Estimated by a model fitted to DFT

Compound	Space group	System	Method	Remark	Result
HfO₂ (hafnium oxide)	Pca2₁	Lu_Hf–Si_O center	surrogate DFT-HSE06	shallow levels aren't counted	(−1/−2) CTL above the VBM 3.63 eV
monoclinic zirconia	-	In_Zr–Cuᵢ center	ML-estimated DFT-HSE06	shallow levels aren't counted	(+1/0) CTL above the VBM 2.67 eV
θ-alumina	-	Li_Al–Li_Al center	ML-DFT-HSE06	shallow levels aren't counted	(0/−1) CTL above the VBM 1.51 eV
ordered Hf₀.₅Zr₀.₅O₂	Pc	Sc_Hf–Oᵢ center, ordered alloy	surrogate DFT-HSE06	shallow levels aren't counted	(+2/+1) CTL above the VBM 0.62 eV
beta-gallium oxide	-	Se_O–Niᵢ center	ML-estimated DFT-HSE06	shallow levels aren't counted	(+4/+2) CTL above the VBM 0.87 eV
wurtzite aluminum nitride	P6₃mc	Ti_Al–Naᵢ center	surrogate DFT-HSE06	shallow levels aren't counted	(0/−1) CTL above the VBM 5.52 eV
3C-silicon carbide	-	Cl_C–Cuᵢ center	estimated DFT-HSE06	shallow levels aren't counted	(+1/0) CTL above the VBM 2.1 eV
C	Fd-3m	Ga on C's site next to interstitial C	ML-estimated DFT-HSE06	shallow levels aren't counted	(0/−1) CTL above the VBM 2.41 eV
diamond-cubic germanium	-	Feᵢ–Niᵢ center	estimated DFT-HSE06	shallow levels aren't counted	(+1/0) CTL above the VBM 0.46 eV
zinc-blende GaAs	F-43m	Ba on Ga's site next to Zr on Ga's site	estimated DFT-HSE06	shallow levels aren't counted	(+2/+1) CTL above the VBM 0.01 eV
beta-silicon nitride	P6₃/m	Ag_Si–C_N center	ML-estimated DFT-HSE06	shallow levels aren't counted	(−2/−3) CTL above the VBM 3.92 eV
wurtzite gallium nitride	-	Fᵢ–Oᵢ center	surrogate DFT-HSE06	shallow levels aren't counted	(−1/−3) CTL above the VBM 3.17 eV